# Properties predicted by machine learning for possibly hypothetical materials (not calculations)

ML-r²SCAN+rVV10 gives HgCd$_{3}$As$_{2}$Cl$_{2}$ (Pmma, No. 51) a predicted bandgap of 1.27 eV.

ML-r²SCAN with HSE06's shift gives amorphous Ta76Al13Ti11 oxide (remark: a learned potential made the glass; this method failed a lab check) a predicted band gap energy by the Tauc method of 4.54 eV.

ML-r2SCAN meta-GGA predicts that amorphous P45Ga37Ge18 oxide (remark: a learned potential made the glass) has an ε$_{s}$ of 6.19.

ML-r²SCAN+rVV10 predicts that bilayer BiAsSe4 (remark: this method failed a lab check) has a separation energy per unit area of 0.270 J m-2.

an ML model of a dielectric-dependent hybrid + SOC predicts that the BiInO$_{3}$–Ba$_{0.5}$Sr$_{0.5}$ZrO$_{3}$ heterointerface, strained to GdScO$_{3}$ (001) (remark: this method failed a lab check) has a CBM of the second layer relative to the first layer of 0.77 eV.

ML-r2SCAN meta-GGA gives a dilute Si solute in Au (I4/mmm, No. 139) a dissolution energy from the elemental solute of 0.97 eV.

ML-r2SCAN meta-GGA gives RbBe2(BO3)F2 (P-4m2) a bulk modulus B$_{0}$ of 72 GPa.

ML-r²SCAN and r²SCAN+rVV10 predicts that MgCdSn$_{2}$As$_{4}$ (I$\bar{4}$, No. 82) has an ion-clamped dielectric constant of 11.7.

an ML model of a dielectric-dependent hybrid + SOC predicts that the LaScO$_{3}$–Ba$_{0.5}$Sr$_{0.5}$TiO$_{3}$ heterointerface, strained to KTaO$_{3}$ (001) (remark: this method failed a lab check) has a VBM of the first layer relative to the second layer of -0.30 eV.

ML-r2SCAN meta-GGA gives NbNiRhGa (I$\bar{4}$m2, No. 119) an E$_{f}$ of -0.49 eV per atom.

ML-r2SCAN meta-GGA predicts that YbCo2GeP (I-42m) (remark: without LO-TO splitting) has an ω$_{max}$(Γ) of 376 1/cm.

ML-r²SCAN+rVV10 gives amorphous SiO$_{2}$-HfO$_{2}$ (molar ratio 58:42) (remark: a learned potential made the glass) a mass density of 4.92 g/cm^3.

ML-r2SCAN meta-GGA gives La$_{8}$Sb$_{2}$Ir (Immm, No. 71) an E$_{f}$ of -0.71 eV per atom.

an ML model of a learned potential gives amorphous Ge$_{29}$As$_{35}$Se$_{16}$S$_{20}$ (at.%) a mass density of 4.12 g/cm^3.

ML-r2SCAN meta-GGA gives Na$_{2}$AlPdS$_{3}$ (Pmc2$_{1}$, No. 26) a hole mass of 2.31 mₑ.

ML-HSE06 hybrid DFT predicts that the oxygen self-interstitial (O$_\text{i}$) in LaOBr (P4/nmm, No. 129) (remark: further charges may be stable) has an acceptor ionization energy (−/0) of 2.85 eV.